Estimates for ideal, clean interfaces

According to surrogate r²SCAN+rVV10, a film of cubic Dy2O3(110) on cubic Na2Te(110) has a work per unit area to separate the interface into two free surfaces of 0.74 J m⁻².
At the surrogate r²SCAN+rVV10 level, a film of tetragonal Ta3B2(100) on orthorhombic TaB(111) shows a work per unit area to separate the interface into two free surfaces of 5.05 J m⁻².